These calculated values have been blurred a little, so none is exact

Task: estimate the approximate HSE06 result for a vacancy–H defect pair (Vac_{Al}–H_{i}) in theta-aluminium oxide in C2/m, no. 12 (remark: v_Al(-3) may not be converged).
Answer: E_bind ((Vac_{Al}-H_{i})′′ formed from Vac_{Al}′′′ + H_{i}•, positive means attraction) 3.18 eV

Task: estimate the approximate HSE06 result for Si on Ga's site next to interstitial F in wurtzite GaN in P63mc (remark: F_i can rearrange into a lower defect).
Answer: E_bind ((Si_{Ga}-F_{i})× formed from Si_{Ga}• + F_{i}′, positive means attraction) 0.93 eV

Task: estimate the approximate HSE06 result for a Mo–N defect pair (Mo_{In}–N_{O}) in c-indium sesquioxide (remark: the host may rearrange around Mo_In–N_O(+7); Mo_In–N_O(+7) may not be converged).
Answer: E_bind ((Mo_{In}-N_{O})••••••• formed from Mo_{In}••• + N_{O}••••, positive means attraction) -3.1 eV

Task: estimate the approximate HSE06 result for Al on Si's site next to Ga on Si's site in diamond cubic Si in Fd-3m.
Answer: E_bind (neutral defects, positive means attraction) 0.98 eV

Q: What does approximate HSE06 give for a Sr–Sr defect pair (Sr_{Hf}–Sr_{Hf}) in ferroelectric orthorhombic hafnium dioxide?
A: The E_bind ((Sr_{Hf}-Sr_{Hf})′ formed from Sr_{Hf}′ + Sr_{Hf}×, positive means attraction) is 0.51 eV.

Q: What does approximate HSE06 give for a S–Si defect pair (S_{N}–Si_{Al}) in aluminium nitride?
A: The E_bind ((S_{N}-Si_{Al})• formed from S_{N}× + Si_{Al}•, positive means attraction) is 0.2 eV.

Q: What does approximate HSE06 give for a Hf–Si defect pair (Hf_{Zr}–Si_{Zr}) in baddeleyite (zirconium oxide)?
A: The E_bind ((Hf_{Zr}-Si_{Zr})× formed from Hf_{Zr}× + Si_{Zr}×, positive means attraction) is 0.05 eV.

Q: What does approximate HSE06 give for an Al–Ge defect pair (Al_{Si}–Ge_{Si}) in quartz (silicon dioxide) in P3221, no. 154?
A: The E_bind (Fermi energy at mid-gap, positive means attraction) is -0.27 eV.